Estimates, from a fitted model

For each compound: ML-estimated elastic constant C44 [GPa]; ML-estimated melting point [kelvin]; ML-estimated thermal conductivity [W/(m K)]; ML-estimated shear modulus μ [GPa]
KNiBr3 | 5.6, 910, 1.01, 8.8
MgCd2Sb2S6 | 22.9, 1000, 0.73, 19.7
KRbBr2 | 4.41, 920, 2.06, 7.1
DyCd2 [#194] | 34.6, 1400, 22.7, 31.8
Co0.08Re0.92 | 183, 2900, 34.2, 180
CrMnZn [#225] | 87, 1400, 16.4, 64
I3Sc | 7.1, 1000, 1.24, 9.2
CGe | 178, 2000, 536, 164